# Surrogate-model predictions for materials that may not exist (not first-principles results)

We ran ML-r2SCAN+rVV10 on amorphous Ti73La27 oxide (remark: a learned potential made the glass) and found that its elastic modulus (E) is 108 GPa.
When GeSiSrOxNy glass (Ge:Si:Sr = 82:12:6, O:N = 95:5) is calculated with ML-r2SCAN+rVV10 (remark: a learned potential made the glass), the mass density is 3.80 g/cm3.
When hexagonal CrNHCl [P63mc] is calculated with ML-r2SCAN+U+rVV10, the me* is 2.19 m_0.
When amorphous Ge46Zn40Ga14 oxide is calculated with ML-r2SCAN+rVV10 (remark: a learned potential made the glass), the mass density is 4.87 g/cm3.
We ran ML-RPBE on the (221) surface of BaTaS3 [Pm-3m] and found that its E_ads(H) from RPBE is -0.13 eV.
We ran ML-HSE06 with spin–orbit coupling on the In0.125Ga0.875As0.3125Sb0.6875–Zn0.6875Cd0.3125Se0.8125Te0.1875 heterointerface (substrate: InAs0.9375Sb0.0625(110)) (remark: this method failed a lab check) and found that its VBO (In0.125Ga0.875As0.3125Sb0.6875 relative to Zn0.6875Cd0.3125Se0.8125Te0.1875) is 1.05 eV.
When triclinic PtBiO4 [P-1] is calculated with ML-r2SCAN+rVV10, the intraband plasma frequency is 1.40 eV.
We ran ML-r²SCAN on glassy Co0.66Zr0.15Cu0.04Si0.15 (remark: a learned potential made the glass; the modulus is about 15% above a fully relaxed glass's) and found that its elastic modulus (E) is 149 GPa.
When In(101)/α-silicon nitride-structured Si3N4(0001) is calculated with ML-r2SCAN+rVV10 with HSE06 band edges, the n-type Schottky barrier height is 3.89 eV.
When AlGaN2(0001) covered by Yb3Ge5 is calculated with ML-r2SCAN with HSE06 band edges (remark: this method failed a lab check), the n-type Schottky barrier height is 1.62 eV.
When Ca2NiPt3Si4 [P-4m2] is calculated with ML-r²SCAN, the compression modulus is 135 GPa.
When Si(001) covered by NiAs2 is calculated with ML-r²SCAN, the interfacial energy is 0.81 J/m².
When hexagonal PtCo4Fe [P-6] is calculated with ML-r²SCAN, the compression modulus is 211 GPa.
When Cmcm ZrSi2(010) on P-3m1 MgI2(0001) is calculated with ML-r2SCAN+rVV10 (remark: this method failed a lab check), the interfacial work of separation is 0.48 J/m².
We ran ML-r2SCAN+rVV10 on Cmcm AgCuS(110) on a P21/c TaON(100) substrate (remark: this method failed a lab check) and found that its interfacial work of separation is 0.70 J/m².
We ran ML-r2SCAN with HSE06 band edges on an As interstitial in monoclinic GaAsO4 [C2/m] (remark: further charges may be stable) and found that its (+/0) thermodynamic transition level above the valence band edge is 4.17 eV.
We ran ML-r2SCAN+rVV10 on I4/mcm Fe2B(001) on Fm-3m TiN(100) (remark: this method failed a lab check) and found that its interfacial work of separation is 2.70 J/m².
We ran ML-r2SCAN+rVV10 on P212121 Ag2SiO3(001) on a Pnma LaYO3(100) substrate (remark: this method failed a lab check) and found that its interfacial work of separation is 1.74 J/m².
We ran ML-r²SCAN on tetragonal CuSn2(112) [I4/mmm] and found that its work function is 4.27 eV.
We ran ML-r2SCAN+rVV10 on Fm-3m MgO(100) on C2/c Bi2Ti4O11(100) (remark: this method failed a lab check) and found that its interfacial work of separation is 0.50 J/m².
When monoclinic AlP2O6F [C2/c] is calculated with ML-r²SCAN, the me* is 0.54 m_0.
We ran ML-r2SCAN+rVV10 on amorphous Ge30Si17Sb19Te34 (remark: a learned potential made the glass) and found that its formation energy relative to the pure elements is 0.10 eV per atom.
When the (111) surface of Pd8GeP2 [C2/m] is calculated with ML-r²SCAN, the γ_surf is 1.29 J/m².
When monolayer WSe2 on Zn(0001) is calculated with ML-r2SCAN+rVV10, the work per unit area to rigidly separate the interface is 0.43 J/m².